Estimates, from a fitted model

Table. ML-estimated highest phonon frequency [wavenumbers].
AgCuSb$_2$ 177
Sr0.95Ca0.05Fe2O4 789
Tb2MnZnO6 (P21/c) 653
RbAg(CO)2 1842
P$_{0.95}$Mg$_{0.05}$ 551
ErAsO4 899
Cu0.9Ag0.1FeS2 360
VYS$_4$ 479
Na3PO4 1090
CeNi4Sb2 253
NdGeO3 (Pnma) 716
HgNa$_4$N$_2$ 555
HfS$_2$Br$_{12}$ 419
Ca$_{0.98}$Mn$_{0.02}$O$_2$H$_2$ 3828
Mg$_2$V$_{1.42}$P$_{0.58}$O$_7$ 1093
ZnCs2I6 173